Machine-learning estimates, not calculations

orthorhombic V3B4 (001) on rhombohedral Ba3As2O8 (0001); surrogate r²SCAN+rVV10 (remark: this method failed a lab check: work of separation); work of separation 0.6 J/m²
P6222 NbGe2(0001) on Fm-3m PbSe(111); surrogate r²SCAN+rVV10 (remark: this method failed a lab check: work of separation); work of separation 1 J/m²